HgMg₅S₆ (mercury magnesium sulfide) (C2/m, No. 12), calculated at 300 K | ML-r²SCAN | median lifetime of heat-carrying phonons: 3.51 ps
BaMgFeCl₇ (barium magnesium iron chloride) (P2/c, No. 13), calculated at 300 K | ML-r²SCAN+U | median lifetime of heat-carrying phonons: 5.6 ps
BaSb4O9 (P2/c), at 300 K | ML-r²SCAN+U | median lifetime of heat-carrying phonons: 11.8 ps
LaAlS₃ (lanthanum aluminum sulfide) (R3̄, No. 148), calculated at 300 K | ML-r²SCAN+rVV10 | median lifetime of heat-carrying phonons: 6.0 ps
SrCa₂CdP₁₂ (strontium calcium cadmium phosphide) (Cm, No. 8), calculated at 300 K | ML-r²SCAN | median lifetime of heat-carrying phonons: 7.7 ps
cadmium metaphosphate (C2/c, No. 15), calculated at 300 K | ML-r²SCAN+U | median lifetime of heat-carrying phonons: 2.25 ps
CuAuCrO5 (Pna21), at 300 K | ML-r²SCAN+U | median lifetime of heat-carrying phonons: 10.5 ps
NaLi₂As (sodium lithium arsenide) (Pmmn, No. 59), calculated at 300 K | ML-r²SCAN | median lifetime of heat-carrying phonons: 4.5 ps
Mg3Cd2S5 (I-4m2), at 300 K | ML-r²SCAN+rVV10 | median lifetime of heat-carrying phonons: 29.1 ps
LiCoO(AsO₄) (P1̄, No. 2), calculated at 300 K | ML-r²SCAN+U | median lifetime of heat-carrying phonons: 6.4 ps
Na5GdGe2Se7 (R-3m), at 300 K | ML-r²SCAN+rVV10 | median lifetime of heat-carrying phonons: 5.3 ps
CdIn4P4Se (R3m), at 300 K | ML-r²SCAN+rVV10 | median lifetime of heat-carrying phonons: 55 ps